# Surrogate-model predictions for materials that may not exist (not first-principles results)

Sr3FeIrO6 [R-3c, rhombohedral], 300 K by ML-DFT (r2SCAN) → lattice thermal conductivity κ_pure of isotopically pure material 4 W m-1 K-1
Ca6PdO8 [Fm-3m], at 300 K by ML-DFT (r2SCAN) → lattice thermal conductivity κ_pure of isotopically pure material 11 W m-1 K-1